Estimates, from a fitted model

For each compound: ML-estimated energy gap [eV]; ML-estimated shear modulus [GPa]; ML-estimated enthalpy of formation [eV/atom]; ML-estimated room-temperature thermal conductivity [W m⁻¹ K⁻¹]
BaF3Rb (Pm-3m, cubic) is 9.9, 17.7, -3.63, 1.9
La4O12Zr3 (R-3, rhombohedral) is 5.1, 78, -3.86, 2.6
B4H19Hg7K19O19Si4 is 3.2, 13.5, -1.31, 0.8
KEu0.95Ca0.05PSe4 (P21/m, monoclinic) is 1.9, 10.3, -1.18, 0.9
C2N2S2Zn (C2/m, monoclinic) is 4.2, 8.8, 0.05, 2.4
Li0.84Ag0.16GaSe2 is 2.6, 19.2, -0.96, 2.0
Eu2.25Ba0.75InPd2Se9 (P63/mmc, hexagonal) is 0.74, 21.6, -1.21, 0.72
Na0.95K0.05InTe2O6 is 4.1, 25.6, -1.50, 1.5